Rough figures, taken from calculations and perturbed at random

4H-SiC, Mg substituting for Si; approximate HSE06 hybrid DFT; (+/0) thermodynamic transition level above the valence band edge: 0.28 eV